{"compound": "P3121 GaPO4(10-10) on P63/mmc MoSe2(0001)", "method": "ML-r2SCAN+rVV10 with HSE06 band edges", "Ev(GaPO4) - Ev(MoSe2) [eV]": -4.99}
{"compound": "monoclinic MgHgRh2S5", "space_group": "#15", "method": "ML-HSE06", "high-frequency relative permittivity": 9.7}
{"compound": "cubic Y9RuPb4N7 (331)", "space_group": "#227", "method": "an ML model of the study of adsorption in HSE06 (starting from r2SCAN's structures)", "energy of adsorption of OH from the Heyd–Scuseria–Ernzerhof (HSE06) functional [eV]": -1.85}
{"compound": "orthorhombic Lu2Ga3O6N", "space_group": "#44", "method": "ML-r2SCAN", "predicted energy band gap [eV]": 2.59}